Does anyone have the ML-estimated volume per atom of Sc2SnRu handy?
It's 18.22 Å³.
Sr₀.₃₅Zn₀.₆₅SiN₂ has an ML-estimated band gap of 4.29 eV at room temperature.
BaFe₁.₇₅₄₂Co₀.₀₃₅₈Se₃ (ML-estimated bandgap: 0.05 eV)
So the ML-estimated bulk modulus of Sr2Co0.4Fe0.6Te0.9O6 is 154 GPa.